Q: What does ML-HSE06 + SOC give for In0.375Al0.25Ga0.375N/AlN, coherently strained to (0001)-oriented In0.25Ga0.75N (remark: this method failed a lab check)?
A: The valence band offset Ev(first layer) − Ev(second layer) is 0.45 eV.

Q: What does ML-r²SCAN give for neutral V_W in C3 Re4 W1 [P-6m2] (W-rich)?
A: The formation energy E_f is 4.11 eV.

Q: What does ML-r²SCAN give for Ga3Zr on amorphous ZrO2 (remark: a learned potential made the glass; this method failed a lab check)?
A: The effective work function (EWF) is 3.91 eV.

Q: What does ML-r2SCAN+rVV10 give for K2NaBP2 [C2/m] (remark: without LO-TO splitting)?
A: The top zone-centre optical mode is 1126 cm-1.

Task: estimate the ML-r2SCAN+rVV10 with HSE06 band edges result for Li(110) on SiO2(001) (α-cristobalite structure).
Answer: Schottky barrier Φn 2.09 eV

Q: What does ML-r2SCAN+U and HSE06 give for Al1 Ga1 Ni1 O4 [P4122]?
A: The εs is 8.6.

Q: What does ML-r²SCAN give for the interchange of one In atom and one Bi atom in Bi2 In2 Sr1 [P63/mmc] (charge: 0)?
A: The ΔE for site exchange of a nearby atom pair is 1.25 eV.

Task: estimate the ML-r2SCAN+rVV10 with HSE06 band edges result for BeSe(110) covered by AlAs(110).
Answer: valence band offset Ev(film) − Ev(substrate) 0.79 eV